{"compound": "hexagonal Sr2Ti3O8", "space_group": "P63mc", "method": "ML-DFT (r2SCAN)", "hole mass [m_e]": 4.3}
{"compound": "monoclinic C14H10O6Mo", "space_group": "C2/m", "method": "ML-r2SCAN+rVV10", "hole mass [m_e]": 10.1}
{"compound": "triclinic I20H16Br2", "space_group": "P-1", "method": "ML-r2SCAN+rVV10", "hole mass [m_e]": 1.93}
{"compound": "orthorhombic ordered In1.75Ga5.25Se10", "space_group": "Amm2", "system": "carriers: holes", "method": "ML-HSE06 with spin-orbit coupling where it matters, averaged at 300 K, over all directions", "mean hole mass in HSE06 [mₑ]": 3.3}
{"compound": "triclinic Sr4BRuO8", "space_group": "P-1", "method": "ML-DFT (r2SCAN)", "hole mass [m_e]": 9.6}
{"compound": "KRbAsPH4", "space_group": "P1", "method": "ML-DFT (r2SCAN)", "hole mass [m_e]": 2.21}
{"compound": "Cu2ZrO3", "space_group": "Pnna", "method": "ML-DFT (r2SCAN)", "hole mass [m_e]": 6.0}
{"compound": "tetragonal MgAl2SiAs4", "space_group": "I-4", "method": "ML-r2SCAN+rVV10", "hole mass [m_e]": 0.56}
{"compound": "La3PaO7", "space_group": "Cmcm", "method": "ML-r2SCAN+rVV10, without spin-orbit coupling, averaged at 300 K, over all directions", "mean hole mass [mₑ]": 2.16}
{"compound": "orthorhombic CsK3LiTlI6", "space_group": "Fmmm", "method": "ML-r2SCAN+rVV10", "hole mass [m_e]": 1.77}
{"compound": "triclinic ordered Sr1.5Ca1.5MoO6", "space_group": "P1", "method": "an ML model of a calculation of effective masses (r2SCAN on HSE06's structure, without spin-orbit coupling)", "mean hole mass [mₑ]": 9.7}
{"compound": "Cs3PbMg2F9", "space_group": "P-3m1", "method": "ML-DFT (r2SCAN)", "hole mass [m_e]": 4.0}
{"compound": "LiLaNiSn", "space_group": "F-43m", "method": "ML-DFT (r2SCAN)", "hole mass [m_e]": 0.45}
{"compound": "monoclinic CdZnInOF5", "space_group": "Pc", "method": "ML-DFT (r2SCAN)", "hole mass [m_e]": 5.1}
{"compound": "BaSrF4", "space_group": "I41/amd", "method": "ML-r2SCAN+rVV10, averaged at 300 K", "mean hole mass [mₑ]": 4.7}
{"compound": "orthorhombic RbDyHgO3", "space_group": "Cmcm", "method": "ML-r2SCAN+rVV10", "hole mass [m_e]": 2.26}